{"formula": "amorphous 37.9La2O3-45.5TiO2-16.6SiO2 (mol%)", "xc": "ML-r2SCAN", "remark": "a learned potential made the glass", "static relative permittivity εr": 21.7}
{"formula": "Hg2Cd5Zn2Te3S6", "sg": "P1", "xc": "ML-r2SCAN+rVV10", "estimated band gap [eV]": 0.97}